compound & space group & case & functional & result \\
\hline
TiO2 & C2/m & (001) surface & ML-r²SCAN & tensile surface stress averaged over directions 3.65 N/m \\
Hf7Zr2Fe2Pd & R-3c & - & ML-r²SCAN & interband ε2 (2 eV) 22.3 \\